Surrogate-model predictions

At the ML-estimated r2SCAN level, the 0 state of diffusing Co interstitials in SiC [P63mc] (4H) shows a migration barrier of 1.44 eV.

At the estimated r2SCAN level, Ru interstitial, q = +2 in ZrO2 (tetragonal) shows a migration barrier of 2.44 eV.

At the ML-estimated r2SCAN level, interstitial vanadium diffusion in zircon-type hafnium(IV) silicate (q = +5) shows a migration barrier of 1.09 eV.

At the ML-estimated r2SCAN level, vacancy-mediated As_O (V_O partner) carrying total charge +1 in polar orthorhombic HfO2 shows a long-range migration barrier of 1.95 eV.

At the ML-r2SCAN level, vacancy-mediated chlorine diffusion in CaF2 [Fm-3m] (fluorite-type, on F's site, paired with a vacancy of F, charge +1) shows a rate-limiting migration barrier of 1.88 eV.

According to estimated r2SCAN, the Sn interstitial carrying total charge +4 in bixbyite Sc2O3 has a diffusion barrier of 2.14 eV.